formula	space group	case	theory	result
PrNi2Bi2	#129	(111) slab	ML-RPBE	O adsorption energy (RPBE) -0.26 eV
VFeB3	#63	(001) slab	ML-RPBE	Cl adsorption energy (RPBE) -1.04 eV